These calculated values have been blurred a little, so none is exact

{"compound": "monoclinic HfO2", "system": "Sr occupying one Hf site and one Sr atom in place of a host Hf atom on neighbouring sites", "method": "approximate HSE06", "remark": "the host may rearrange around Sr_Hf–Sr_Hf(-2)", "transition level above valence band (-2/-4) [eV]": 2.16}